Machine-learning estimates, not calculations

compound & functional & remark & work of separation [J/m²] \\
\hline
AgMg(110)–SiC(11$\bar{2}$0) (4H type) interface & ML-estimated r²SCAN+rVV10 & this method failed its lab check & 2 \\
Pbcn FeAl$_3$Si$_2$(001) with a P6$_3$/mmc Tm(0001) overlayer & ML-estimated r²SCAN+rVV10 & - & 3.3 \\
I-42d CuPN2(101) on P-3m1 CaMg2Sb2(10-11) & ML-estimated r²SCAN+rVV10 & - & 1.8 \\
P4$_2$/mnm MoO$_2$(100) with a P6$_4$22 TaSi$_2$(10$\bar{1}$0) overlayer & ML-estimated r²SCAN+rVV10 & - & 2.3 \\
P2$_1$/c TaON(111) with a Pm$\bar{3}$m ScPt$_3$(100) overlayer & ML-estimated r²SCAN+rVV10 & this method failed a lab check: work of separation & 2.2 \\
Fm$\bar{3}$m Au(111) with a Fm$\bar{3}$m LaTe(100) overlayer & ML-estimated r²SCAN+rVV10 & - & 1.8 \\
R$\bar{3}$ MgTiO$_3$(0001) with a P6$_3$/mmc V$_2$AlC(0001) overlayer & ML-estimated r²SCAN+rVV10 & this method failed a lab check: work of separation & 3.1 \\
P6$_3$/mmc Lu(10$\bar{1}$0) with an Imm2 Cu$_2$GeTe$_3$(121) overlayer & ML-estimated r²SCAN+rVV10 & - & 2.9 \\
Pbam Ru$_5$Si$_3$(110) with an I4/mcm Ir$_3$Si(110) overlayer & ML-estimated r²SCAN+rVV10 & - & 5.2 \\
Pm-3m HoHg(111) on P63/mmc Ti2AlC(0001) & ML-estimated r²SCAN+rVV10 & - & 3 \\
Au(001)–Ti-terminated 312 MAX-type Ti$_3$AlC$_2$(0001) interface & ML-estimated r²SCAN+rVV10 & this method has passed no lab check, and failed one on pairs that react & 4.3 \\
Pm$\bar{3}$m NiAl(110) with a P2$_1$3 PdGa(100) overlayer & ML-estimated r²SCAN+rVV10 & - & 2.6 \\